{"formula": "Cs2HfO2Se", "sg": "Cmcm", "xc": "ML-r²SCAN with spin–orbit coupling", "SOC-induced conduction-band spin splitting [meV]": 0}
{"formula": "C15H13F2NOS", "sg": "P-1", "xc": "ML-r²SCAN+rVV10", "predicted Eg (direct) [eV]": 3.3}
{"formula": "AuCsPtSc", "sg": "I-4m2", "xc": "ML-r2SCAN meta-GGA", "average interband ε₂ between 800 and 2500 nm": 16}
{"formula": "Cs4HfS5", "sg": "I-42m", "xc": "ML-r²SCAN+rVV10", "predicted Eg (direct) [eV]": 2.6}
{"formula": "In2TeO5", "sg": "Pnma", "xc": "ML-r2SCAN meta-GGA", "longitudinal speed of sound [km s⁻¹]": 5.5}
{"formula": "InGeTaO6", "sg": "P312", "xc": "ML-r²SCAN, of the electrons alone, at long wavelengths", "optical index n": 2.1}
{"formula": "BrO5S2Zn2", "sg": "P2/m", "xc": "ML-r²SCAN+rVV10 shifted to the HSE06 gap", "long-wavelength limit of the optical refractive index n∞": 1.9}
{"formula": "F8K2Ni3", "sg": "C2/m", "xc": "ML-optB86b-vdW", "μ0M [T]": 0.26}
{"formula": "Ta6NbAl", "sg": "Cmmm", "xc": "ML-r2SCAN meta-GGA", "Fermi-level density of states [per eV per atom]": 1.0}
{"formula": "ZnMo2Se7", "sg": "P21", "case": "Na on Zn's site", "xc": "ML-r²SCAN, against HSE06's band edges", "depth of the deepest CTL from the closest band edge [eV]": 0.46}
{"formula": "LiDy2CuS4", "sg": "Cmcm", "xc": "ML-r2SCAN meta-GGA", "highest LO frequency of the IR-active modes [cm-1]": 408}
{"formula": "GaSbO4", "sg": "P2/c", "xc": "ML-r2SCAN meta-GGA", "ionic dielectric constant ε_ion": 8}
{"formula": "Cd3ZnS4", "sg": "I-42m", "xc": "ML-r²SCAN+rVV10", "net magnetization [μ_B/atom]": 0.00}
{"formula": "Ag2CaSSe3Si", "sg": "P1", "xc": "ML-r²SCAN+rVV10 and r²SCAN", "highest LO frequency of the IR-active modes [cm-1]": 510}
{"formula": "AuGe2Sc2", "sg": "P4/mbm", "xc": "ML-r2SCAN meta-GGA", "reflectance at 450 nm [%]": 48}
{"formula": "Ni2Ge7", "sg": "P-31m", "xc": "ML-r2SCAN meta-GGA", "largest spin magnetic moment in an atom-centered sphere [μB]": 0.4}